Machine-learning estimates, not calculations

| Compound | Method | Remark | Interfacial work of separation [J/m2] |
|---|---|---|---|
| cubic SnF3(110) covered by orthorhombic Cu2SnTe3(010) | ML-r²SCAN+rVV10 | this method failed a lab check: work of separation | 0.33 |
| 1T'-MoTe2(001) covered by AlB2-type YSi2(11-20) | ML-r²SCAN+rVV10 | - | 0.55 |
| delafossite PtCoO2(01-12) covered by L21 Co2FeAl(110) | ML-r²SCAN+rVV10 | - | 3.05 |
| ferroelectric orthorhombic ZrO2(100) covered by fcc Th(110) | ML-r²SCAN+rVV10 | this method failed a lab check: work of separation | 1.53 |
| cubic ScSe(100) covered by hexagonal Ru(0001) | ML-r²SCAN+rVV10 | - | 2.34 |
| rhombohedral MoS2(0001) covered by hexagonal YB2(10-11) | ML-r²SCAN+rVV10 | this method failed a lab check: work of separation | 0.94 |
| tetragonal Ir3Si(101) covered by cubic TaIr3(100) | ML-r²SCAN+rVV10 | - | 5.91 |
| fcc Pt(111) covered by orthorhombic Pd3B(001) | ML-r²SCAN+rVV10 | - | 3.6 |
| tetragonal BaO2(001) covered by tetragonal NaMgAs(001) | ML-r²SCAN+rVV10 | - | 0.45 |
| tetragonal TiGa3(112) covered by tetragonal MnIr(112) | ML-r²SCAN+rVV10 | - | 3.64 |
| P-6m2 LiPd(0001) on R-3m KDyS2(10-14) | ML-r²SCAN+rVV10 | this method failed a lab check: work of separation | 1.35 |
| monoclinic Co2Al9(101) covered by hexagonal C(0001) | ML-r²SCAN+rVV10 | - | 0.36 |